Estimates for ideal, clean interfaces

- P-3m1 Zr$_{5}$Te$_{6}$ (11-20)/Pnma YAlO$_{3}$ (001): surrogate r2SCAN+rVV10 (remark: this method failed a lab check: work of separation) separation work 1.2 J/m²
- I4/mmm TiH$_{2}$ (101)/I4/mcm Ni$_{2}$B (110): surrogate r2SCAN+rVV10 separation work 3.2 J/m²